Estimates, from a fitted model

# ML-estimated Debye temperature [K]; ML-estimated bulk modulus B [GPa]; ML-estimated thermal conductivity [W/m·K]
LaP2Ru3, 380 165 11.7
YbOs3B2 (ytterbium osmium boride), 320 269 13.7
intermetallic SrCo2Fe9, 360 112 16.5
La2Re3Si5 (lanthanum rhenium silicide), 350 153 4.78
TaFe1.85Ti0.15, 400 240 8.6
TaPdSi3 (tantalum palladium silicide), 410 176 15.2
Mg2.99Y0.01Sb0.4Bi1.6, 180 40.9 1.18
Tb2Nb3Cu9P7 (terbium niobium copper phosphide), 360 133 8.7
V0.29S0.71 (vanadium sulfide), 330 41.3 3.48
NaCu3Rh4O12 (sodium copper rhodium oxide), 480 210 4.48
LiCaGaN2 (P21/c), 590 109 5.8
VBr2Cl, 160 15.4 1.58
intermetallic Fe0.3Cu0.7, 350 134 78
CoSbSe, 370 112 6.3
cubic intermetallic InGaNi2 (Fm-3m), 290 139 51
Rb3Cu4S4 (rubidium copper sulfide), 220 35.4 0.88